Output of a DFT surrogate for known or invented materials (not simulated directly):

When Au3ScHf2As6 in C2/m is calculated with ML-r2SCAN+rVV10, the intensity reflection coefficient at 450 nm is 46 %.

When calcium zinc selenide (CaZn2Se3) in No. 44 is calculated with ML-r2SCAN+rVV10, the phonon free energy Fph(50 K) is 27 meV atom⁻¹.

We ran ML-DFT (r2SCAN) on lanthanum aluminum oxide (La3AlO) in No. 63 and found that its interband ε2 at 0.75 eV is 41.

We ran ML-DFT (r2SCAN) on aluminum gallium mercury fluoride (AlGaHgF7) in No. 62 and found that its E_coh per atom is 4.2 eV per atom.

When Sr2Ni2Au intermetallic in No. 71 is calculated with ML-DFT (r2SCAN), the interband ε2 at 0.75 eV is 30.

We ran ML-r2SCAN+rVV10 shifted to the HSE06 gap on H10C14IBrO6 in No. 47 and found that its ideal PCE at 0.5 μm absorber thickness (direct transitions only) is 2 %.

When potassium cadmium telluride (K2Cd6Te7) in No. 102 is calculated with ML-r2SCAN+rVV10, the energy spacing of the two uppermost valence bands is 0.00 eV.

We ran ML-r2SCAN+U on V2MoO5 in P2/c and found that its Poisson's ratio is 0.32.

When KPb2Mg2V3O12 in No. 142 is calculated with ML-r2SCAN+U, the ferromagnetic stabilization energy relative to the lowest competing magnetic order is -1 meV per magnetic atom.

When RaAg2SiS4 in No. 121 is calculated with ML-r2SCAN shifted to the HSE06 gap, the predicted optical absorption onset relative to Eg is 1.26 eV.

When AlTaMnRu intermetallic in No. 99 is calculated with ML-DFT (r2SCAN), the intensity reflection coefficient at 550 nm is 51 %.

We ran ML-hybrid DFT (HSE06) on lithium iridium oxide (Li6IrO6) in No. 1 and found that its predicted smallest direct band-gap energy Eg,dir is 2.3 eV.